MgAl<sub>2</sub>Se<sub>4</sub> (0001) (R-3m)/Rb<sub>2</sub>HgO<sub>2</sub> (101) (I4/mmm) interface / ML-r²SCAN+rVV10 (remark: this method failed a lab check) / work of separation 0.16 J/m²